Surrogate-model predictions for real and hypothetical materials:

## Ca(111) bonded to Si₃N₄(0001) (β-silicon nitride structure)
ML-r2SCAN+rVV10 with HSE06 band edges results
Schottky barrier Φn: 3.23 eV

## Fe(110) bonded to Na₂O(111) (antifluorite structure)
ML-r2SCAN+rVV10 with HSE06 band edges results
Schottky barrier Φn: 2.42 eV

## Ru(0001) bonded to NaTaO₃(010) (orthorhombic perovskite structure)
ML-r2SCAN+rVV10 with HSE06 band edges results
Schottky barrier Φn: 0.47 eV

## Sb(0001) bonded to SrF₂(110) (fluorite structure)
ML-r2SCAN+rVV10 with HSE06 band edges results
Schottky barrier Φn: 5.05 eV

## Sn(100) bonded to Sr-terminated SrHfO₃(101) (orthorhombic perovskite structure)
ML-r2SCAN+rVV10 with HSE06 band edges results
Schottky barrier Φn: 2.23 eV

## CuZn(110) bonded to LiGaO₂(100) (β-NaFeO2 structure)
ML-r2SCAN+rVV10 with HSE06 band edges results
Schottky barrier Φn: 1.79 eV

## CuAu(101) bonded to NaF(110) (rock salt structure)
ML-r2SCAN+rVV10 with HSE06 band edges results
Schottky barrier Φn: 3.90 eV

## Al(001) bonded to SnO₂(101) (rutile structure)
ML-r2SCAN+rVV10 with HSE06 band edges results
Schottky barrier Φn: -0.44 eV

## Cu(001) on LaOCl(001) (matlockite structure)
ML-r2SCAN+rVV10 with HSE06 band edges results
Schottky barrier Φn: 1.57 eV

## Li(110) bonded to CeO₂(111) (fluorite structure)
ML-r2SCAN+rVV10 with HSE06 band edges results
Schottky barrier Φn: 0.67 eV

## Os(0001) bonded to GaN(101̄0) (wurtzite structure)
ML-r2SCAN+rVV10 with HSE06 band edges results
Schottky barrier Φn: 1.50 eV

## K(110) on NaCl(110) (rock salt structure)
ML-r2SCAN+rVV10 with HSE06 band edges results
Schottky barrier Φn: 0.96 eV

## Pt₃Sn(111) bonded to ZrO₂(100) (polar orthorhombic hafnia structure)
ML-r2SCAN+rVV10 with HSE06 band edges results
Schottky barrier Φn: 1.85 eV

## Zn(0001) bonded to LaInO₃(010) (orthorhombic perovskite structure)
ML-r2SCAN+rVV10 with HSE06 band edges results
Schottky barrier Φn: 1.53 eV

## Sr(111) bonded to KBr(110) (rock salt structure)
ML-r2SCAN+rVV10 with HSE06 band edges results
Schottky barrier Φn: 0.75 eV

## Sb(0001) bonded to BaWO₄(101) (scheelite structure)
ML-r2SCAN+rVV10 with HSE06 band edges results
Schottky barrier Φn: 3.63 eV

## Cu(111) on Hf-ended SrHfO3(101) (orthorhombic perovskite structure)
ML-r2SCAN+rVV10 with HSE06 band edges results
Schottky barrier Φn: 2.67 eV

## Ag(111) bonded to Cu₂O(111) (cuprite structure)
ML-r2SCAN+rVV10 with HSE06 band edges results
Schottky barrier Φn: 0.97 eV

## Sb(0001) on MoO3(100) (molybdite structure)
ML-r2SCAN+rVV10 with HSE06 band edges results
Schottky barrier Φn: 0.42 eV

## Fe(110) on CeO2(111) (fluorite structure)
ML-r2SCAN+rVV10 with HSE06 band edges results
Schottky barrier Φn: 0.72 eV

## In(101) bonded to Al₂O₃(112̄0) (corundum structure)
ML-r2SCAN+rVV10 with HSE06 band edges results
Schottky barrier Φn: 2.76 eV

## V(110) bonded to BaF₂(111) (fluorite structure)
ML-r2SCAN+rVV10 with HSE06 band edges results
Schottky barrier Φn: 2.14 eV

## Mo(110) on In2O3(0001) (corundum structure)
ML-r2SCAN+rVV10 with HSE06 band edges results
Schottky barrier Φn: -0.71 eV

## Os(0001) bonded to Mg₂SiO₄(100) (olivine structure)
ML-r2SCAN+rVV10 with HSE06 band edges results
Schottky barrier Φn: 3.66 eV

## V(110) on YTaO4(010) (M′-fergusonite structure)
ML-r2SCAN+rVV10 with HSE06 band edges results
Schottky barrier Φn: 1.23 eV

## Sn(100) bonded to La-terminated La₂SiO₅(010) (X1 oxyorthosilicate structure)
ML-r2SCAN+rVV10 with HSE06 band edges results
Schottky barrier Φn: 2.42 eV

## Ir(001) bonded to HfGeO₄(001) (scheelite structure)
ML-r2SCAN+rVV10 with HSE06 band edges results
Schottky barrier Φn: 2.46 eV

## Ru(0001) bonded to BaO(001) (rock salt structure)
ML-r2SCAN+rVV10 with HSE06 band edges results
Schottky barrier Φn: 1.53 eV

## Cr(110) bonded to B₂O₃(011̄1) (trigonal boria structure)
ML-r2SCAN+rVV10 with HSE06 band edges results
Schottky barrier Φn: 3.23 eV

## V(110) on Sn-ended CaSnO3(010) (orthorhombic perovskite structure)
ML-r2SCAN+rVV10 with HSE06 band edges results
Schottky barrier Φn: 0.52 eV

## Bi(0001) bonded to Y₂SiO₅(001) (X2 oxyorthosilicate structure)
ML-r2SCAN+rVV10 with HSE06 band edges results
Schottky barrier Φn: 3.65 eV

## Nb(110) on Ti-ended CaTiO3(010) (orthorhombic perovskite structure)
ML-r2SCAN+rVV10 with HSE06 band edges results
Schottky barrier Φn: 0.25 eV